Values estimated by a neural network for materials that may not exist (not calculations)

Formula & Space group & Case & Theory & Formation energy [eV] \\
\hline
monoclinic W6NiZn3N2 & P2_1 & neutral N vacancy, N-rich & ML-r²SCAN & 1.64 \\